Machine-learning estimates, not calculations

Task: estimate the estimated HSE06 result for Fe on Ga's site next to Si on Ga's site in monoclinic Ga2O3 (remark: shallow levels aren't counted).
Answer: thermodynamic charge transition level (+2/+1) from the valence band 0.39 eV

Q: What does estimated HSE06 give for the nearest-neighbour pair of substitutional Cl on the O site and the In-on-Zr substitution in monoclinic ZrO2?
A: The reaction energy gain for Cl_O(+3) + In_Zr(+1) → Cl_O–In_Zr(+4) is 1.16 eV.

Q: What does surrogate HSE06 give for a nearest-neighbor pair of P substituting for Si and Ag on the Si site in 4H-SiC [P63mc]?
A: The binding energy of the +1 complex is 0.24 eV.

Q: What does estimated HSE06 give for a W atom occupying a Hf site paired with a Co atom at an interstitial site in monoclinic HfO2 (remark: shallow levels aren't counted)?
A: The ε(+2/+1) − E_V is 3.21 eV.

Q: What does ML-estimated HSE06 give for a nearest-neighbor pair of an extra, interstitial Cu atom and substitutional Ti on the Al sublattice in α-Al2O3 [R-3c] (remark: shallow levels aren't counted)?
A: The transition level above valence band (+2/+1) is 3.56 eV.

Task: estimate the surrogate HSE06 result for a vacant N site paired with interstitial C in wurtzite GaN.
Answer: binding energy (positive if they attract) (v_N(+1) + C_i(-1) → v_N–C_i(0)) 2.68 eV